Estimated by a model fitted to DFT

[ML-predicted HSE06] Hf0.5Zr0.5O2 in hafnia's polar orthorhombic form, with Hf and Zr in alternate (001) planes, Ca_Hf substitutional defect immediately neighbouring an interstitial Hf atom (remark: shallow levels aren't counted): thermodynamic charge transition level (-2/-3) from the valence band = 5.31 eV
[ML-predicted HSE06] diamond-cubic Ge in Fd-3m, B on the Ge sublattice paired with an interstitial Na atom at nearest-neighbour distance: energy gain upon B_Ge(-1) + Na_i(+1) → B_Ge–Na_i(0) = 0.26 eV
[surrogate HSE06] monoclinic HfO2, nearest-neighbor pair of a Mn interstitial and interstitial C (remark: shallow levels aren't counted): position of the 0/-1 level above the VBM = 3.47 eV
[ML-HSE06] beta-Ga2O3 in C2/m, Cl_O substitutional defect adjacent to Ag substituting for Ga (remark: shallow levels aren't counted): 0/-1 thermodynamic level below the CBM = 2.62 eV
[surrogate HSE06] α-Al2O3, nearest-neighbour pair of the P-on-O substitution and the Y-on-Al substitution: binding energy of the complex formed via P_O(+1) + Y_Al(0) → P_O–Y_Al(+1) = 0.55 eV
[ML-predicted HSE06] bixbyite In2O3 in Ia-3, V_In-Cl_i complex: binding energy (positive if they attract) (v_In(0) + Cl_i(+1) → v_In–Cl_i(+1)) = 1.56 eV
[ML-estimated r2SCAN] bulk hexagonal BN, +3 state of the interstitial Cr atom: migration barrier = 0.96 eV
[ML-HSE06] cubic ZnS, W-on-Zn substitution immediately neighbouring N occupying one S site: stabilization energy of the pair in N_S(-1) + W_Zn(+2) → N_S–W_Zn(+1) = 1.73 eV
[surrogate HSE06] 2H-WSe2, Fe_W-La_W complex: pair binding energy (Fe_W(0) + La_W(-1) → Fe_W–La_W(-1)) = 0.29 eV
[estimated HSE06] baddeleyite (ZrO2), In_Zr-W_Zr pair: binding energy (positive if they attract) (In_Zr(-1) + W_Zr(+1) → In_Zr–W_Zr(0)) = 0.35 eV
[ML-HSE06] alpha-quartz SiO2 in P3221, first-neighbour pair formed by Be at a site normally held by Si and Al on the Si sublattice (remark: shallow levels aren't counted): thermodynamic charge transition level (-2/-3) from the valence band = 4.8 eV
[ML-predicted HSE06] wurtzite GaN, Li_Ga-V_Ga complex: Fermi-level-dependent binding energy at mid-gap = 0.56 eV